# Properties predicted by machine learning (not calculations)

K2AgCrF6 (C2/m, No. 12)
functional: ML-r2SCAN+U+rVV10
width of the magnon spectrum: 0.6 meV

CaAu11Mg (C2/m)
functional: ML-r2SCAN
interband part of Im ε(ω) at a photon energy of 2 eV: 9

LaSc2Cu4Al (R-3m)
functional: ML-r2SCAN
unscreened Drude plasma frequency ħω_p: 2.9 eV

Sr6AlV2O12 (C2/m, No. 12)
functional: ML-r2SCAN
slope of ln(magnetic moment) vs. ln(volume): 0.4